Estimated by a model fitted to DFT

Formula & Space group & Case & Theory & Activation energy for migration [eV] \\
\hline
TaN & P-6m2 & Sn on Ta moving with a neighbouring V_Ta, WC-type & ML-estimated r2SCAN & 3.64 \\